The following values are all machine-learning estimates of the named functional's results, rather than calculations or measurements. Some random noise has been added.

Within surrogate DFT-HSE06, the E_b (neutral pair from neutral constituents, positive means attraction) for the W_i-Cd_Si associate in silicon comes to about 2.0 eV.
Checked the surrogate DFT-HSE06 E<sub>bind</sub> (positive = bound) for neutral defects for Mg on Ge's site next to vanadium on Ge's site in zinc-blende SiGe (F-43m, an ordered alloy) and got 1.41 eV.
With exchange and correlation described by surrogate DFT-HSE06, the complex binding energy for neutral pair from neutral constituents (> 0 is attractive) for the B_{i}–H_{i} complex in zinc-blende SiGe (F-43m, ordered alloy phase) is about 2.6 eV.
Next is Co on Ge's site next to Ni on Si's site in zinc-blende SiGe (F-43m, an ordered alloy), where surrogate DFT-HSE06 puts the binding energy of the complex for neutral pair from neutral constituents (isolated defects minus complex) at about 0.4 eV.
In the case of a vacant site bordered by two P and one S in substitutional positions in Si (remark: all defects neutral), the total binding energy from surrogate DFT-HSE06 is 6.09 eV.
For reference, the surrogate DFT-HSE06 association energy for neutral defects (energy cost of separating the pair) for Mg on Ge's site next to interstitial Li in zinc-blende SiGe (F-43m, an ordered alloy) is 1.9 eV.
If you need the binding energy of the added interstitial for Si (elemental silicon) containing an extra Li atom between lattice sites attached to the dopant-decorated vacancy B4V (remark: all defects neutral), surrogate DFT-HSE06 gives 1.9 eV.
With the surrogate DFT-HSE06 functional, the total association energy (energy released when the vacancy and all dopants come together, all species neutral) for the dopant-decorated vacancy Sb3PV in diamond-cubic Ge (Fd-3m) works out to about 5.76 eV.
In the surrogate DFT-HSE06 description of Fe on Si's site next to interstitial Mn in diamond cubic Si (Fd-3m), the Eb for neutral pair from neutral constituents (> 0 is attractive) is 2.3 eV.
Estimated pair binding energy for neutral pair from neutral constituents (energy cost of separating the pair) for the C(i)–W(i) complex in diamond cubic silicon (Fd-3m) (surrogate DFT-HSE06): 1.2 eV.
We consider a cluster of two Sb substituted next to a vacancy in diamond cubic Si (Fd-3m) with one vanadium atom in an interstitial position attached (remark: all defects neutral), for which the surrogate DFT-HSE06 binding energy of the added interstitial is 2.4 eV.
System: Sn at a substitutional site complexed with Zn at an interstitial site in Ge; functional: surrogate DFT-HSE06; E_bind (positive = bound) for neutral defects: about 0.52 eV.
Note on the (Al_{Si}–Ge_{Si}) defect complex in Si: binding energy Eb (isolated defects minus complex) for neutral defects with surrogate DFT-HSE06 is 0.0 eV.
As for a zirconium–lithium defect pair (Zrᵢ–Li_Ge) in zinc blende Si₀.₅Ge₀.₅ (ordered mixed crystal), the pair binding energy (neutral pair from neutral constituents, positive if bound) with surrogate DFT-HSE06 comes out at about 3.0 eV.
With the surrogate DFT-HSE06 functional, the binding energy (positive if they attract) (between neutral defects) for P_Ge–Se_Ge in zinc blende Si0.5Ge0.5 (alloy with ordered site occupancy) works out to about 0.2 eV.
Entry for interstitial Li next to interstitial Pd in zinc-blende SiGe (F-43m, an ordered alloy): surrogate DFT-HSE06 pair binding energy (positive = bound) for neutral defects = about 1.1 eV.
For interstitial Nb trapped by the vacancy-centred As3V cluster in diamond-cubic germanium (#227) (remark: all defects neutral), the interstitial trapping energy at the surrogate DFT-HSE06 level of theory is 2.3 eV.
